The numbers that follow are not calculations or measurements: all are machine-learned estimates of what the specified method would give. Some random noise has been added.

The table lists the surrogate HSE06 hybrid DFT binding energy (positive if they attract) (between neutral defects) for the complex formed by an O monovacancy and a substitutional Cr impurity at the In site in IGZO (P2/m, No. 10, atomically ordered alloy) as -0.6 eV.
Q: What is the surrogate HSE06 hybrid DFT attachment energy (one extra neutral interstitial joining a neutral cluster, positive if bound) for the dopant-decorated vacancy C2V in Si-I with one Ta atom in an interstitial position attached? A: 4.6 eV.
When one Hf atom in an interstitial position at the junction of CoSi (FeSi type) and Ge(111) (remark: an idealized interface) is treated with surrogate r2SCAN meta-GGA, the best-site segregation energy (interface minus semiconductor interior) is -2.8 eV.
Surrogate r2SCAN+rVV10 predicts the interfacial work of separation for Cu(111) on RuO₂(110) (rutile type) with C at a dose of 1.1e15 cm^-2 between them (remark: this method has passed no lab check, and failed one on pairs that react) to be about 0.91 J/m².
Note that the surrogate r2SCAN+rVV10 relaxed work of separation for Os(0001) deposited over 6.0e14 atoms/cm² of F on Nb₂O₅(111) (B-type pentoxide type) (remark: this method failed a lab check: a work of adhesion's change between two substrates) is 1.48 J/m².
Note that the surrogate HSE06 hybrid DFT binding energy Eb for neutral defects (energy released on pairing) for a defect pair of an interstitial Mn atom and an interstitial Hf atom in zinc-blende Si₀.₅Ge₀.₅ (F4̄3m, an ordered alloy) is about 1.39 eV.
Surrogate HSE06 hybrid DFT | an As–Be defect pair ($\mathrm{As_{Se}}$–$\mathrm{Be_{W}}$) in 2H-WSe$_2$ | binding energy E$_b$ (isolated defects minus complex) for neutral pair from neutral constituents | 0.7 eV
For a single Hf interstitial bound to the vacancy-dopant cluster InV in silicon (Si) (remark: all defects neutral), we find the surrogate HSE06 hybrid DFT stepwise interstitial binding energy to be about 2.84 eV.
For the pairing energy (neutral defects, isolated defects minus complex) for the C_{In}–Pd_{In} complex in zincblende indium phosphide, the surrogate HSE06 hybrid DFT value is 0.6 eV.
Checked the surrogate HSE06 hybrid DFT trapping energy (energy released when the neutral cluster binds one more neutral interstitial) for a single F interstitial attached to a complex of one vacancy and three B on adjoining lattice sites in diamond cubic Si (Fd-3m) and got 3.3 eV.
What does surrogate HSE06 hybrid DFT give for the binding energy (positive if they attract) (between neutral defects) of substitutional Ni on the Ti site adjacent to substitutional N on the O site in rutile titanium(IV) oxide? 0.7 eV.
